# Surrogate-model predictions for real and hypothetical materials (not first-principles results)

In5AgTe4S4 [#111] by ML-r²SCAN+rVV10 => Poisson's ratio 0.31
GaSb(110) with a LaBi(100) overlayer by ML-r²SCAN+rVV10 => potential step due to the interface dipole -0.5 eV
Co3V2Eu4Se2O18 [#148] by ML-r²SCAN+U => Debye temperature θ_D from the average phonon frequency 667 K
Mg4As2O9 [#165], T/K = 300 by ML-r²SCAN => C_V per unit volume 3.0 MJ/(m³ K)
Al5Mn2Ta [#139] by ML-r²SCAN => ρ·λ 20 ×10⁻¹⁶ Ω m²
AgW5Ta6 [#71] by ML-r²SCAN => Poisson's ratio 0.34
CoPt5Cu4 [Pm] by ML-r²SCAN => maximum spin moment within an atomic sphere 2.3 Bohr magnetons
PtSnV2 [#139] by ML-r²SCAN => total magnon bandwidth W_mag 504 meV
Ni5Ti2Ta8La [#47] by ML-r²SCAN => single-crystal elastic constant C44 52 GPa
ZnBa2Sb2 [#72], La replacing Ba, under the most favorable growth conditions for the defect by ML-r²SCAN+rVV10 with HSE06 band edges (remark: further charges may be stable) => E_form at the VBM (q = +1) 0.0 eV
Mo5Ta4Zr [#123] by ML-r²SCAN => single-crystal elastic constant C66 45 GPa
As3RuN [#115] by ML-r²SCAN => spontaneous magnetization 0.01 T
KPbCsCl6 [P-31c] by ML-r²SCAN+rVV10 => in-plane (ab) hole effective mass 21 mₑ
AlAg3Ba2Ge4 [#115] by ML-r²SCAN => lowest plasmon energy 12 eV
Bi2Ir3Ho [#191] by ML-r²SCAN => Poisson's ratio 0.35
YMnBa2N3 [#15] by ML-r²SCAN => mean atomic volume 20 Å³ per atom